Estimates for ideal, clean interfaces

Ir (110)/TaO$_{2}$ (101) | ML-predicted r2SCAN+rVV10 | work of separation: 3.69 J/m²
PtSe$_{2}$ (0001)/Cu$_{3}$Sn (100) | ML-predicted r2SCAN+rVV10 | work of separation: 0.73 J/m²
Ir(111) on Ti2N(111) (anti-rutile structure) | ML-predicted r2SCAN+rVV10 (remark: this method has passed no lab check, and failed one on pairs that react) | work of separation: 4.51 J/m²
P63/mmc PdTe(10-10) on P213 PtAl(100) | ML-predicted r2SCAN+rVV10 | work of separation: 1.29 J/m²